| Formula | Space group | Case | Method | Remark | Result |
|---|---|---|---|---|---|
| melt-quenched amorphous SiTeSe (atomic ratio Si:Te:Se = 7:29:64) | - | - | ML-r²SCAN+rVV10 | a learned potential made the glass | tensile modulus 14.6 GPa |
| Be2La2OsRuZn2 | Pmma | - | ML-r²SCAN | - | G 33.3 GPa |
| F4NiSr | Cmc2_1 | - | ML-r²SCAN | - | electronic dielectric constant 2.42 |
| melt-quenched amorphous W–Hf–Sr–Zr–O (9.5 at.% W, 7.9 at.% Hf, 8.2 at.% Sr, 7.2 at.% Zr and 67.1 at.% O) | - | - | ML-r²SCAN | a learned potential made the glass | dielectric constant κ (static) 14.5 |
| film of cubic zinc sulfide (110) on trigonal silica(01-11) | - | - | ML-r²SCAN+rVV10 with HSE06 band edges | - | barrier height for holes going from ZnS to SiO2 2.29 eV |
| crystalline Ti3MoC4 on amorphous ZrO2 | - | - | ML-r²SCAN | a learned potential made the glass; this method failed a lab check | effective work function 4.20 eV |
| Na3LiCa6P4S20 | C2/m | Pm on Ca's site, in the growth that favours it most | ML-r²SCAN+rVV10 with HSE06 band edges | further charges may be stable | formation energy (EF = Eg/2) 0.69 eV |
| YCu5 on Si(001), with segregated W | - | - | ML-r²SCAN with HSE06 band edges | this method failed a lab check | electron barrier height 0.29 eV |
| zinc silicon phosphide (ZnSiP2) | I-42d | - | ML-r²SCAN+rVV10 | - | lattice contribution to the thermal conductivity at room temperature (directional average, single isotope per element, r2SCAN + BTE) 31.0 W/(m·K) |
| GaAs0.4375Sb0.5625/GaAs0.5625Sb0.4375 on GaAs(001) | - | - | ML-HSE06 with spin–orbit coupling | this method failed a lab check | barrier height for holes going from GaAs0.4375Sb0.5625 to GaAs0.5625Sb0.4375 0.13 eV |
| ClHKO2P | R-3 | - | ML-r²SCAN | - | predicted band gap Eg 6.14 eV |
| BiCuLa2Se5 | Cmc2_1 | - | ML-r²SCAN+rVV10 | - | predicted band gap Eg 0.73 eV |